# Surrogate-model predictions for real and hypothetical materials (not first-principles results)

We ran ML-r2SCAN on the NaV2SbO8 (31-2) surface (C2/m) and found that its ionization potential (IP) is 8.03 eV.